formula, functional, remark, static dielectric constant
a-(HfO2)0.907(Ga2O3)0.055(Al2O3)0.038, ML-r2SCAN, a learned potential made the glass, 17.7